# Machine-learning estimates for possibly hypothetical materials

crystal & method & remark & result \\
\hline
bilayer YCBr & ML-r²SCAN+rVV10 & this method failed a lab check & ideal work of separation 0.226 J/m2 \\
HfPd3 on InAlP2(110) & ML-r²SCAN with HSE06 band edges & this method failed a lab check & φ$_{Bn}$ 1.08 eV \\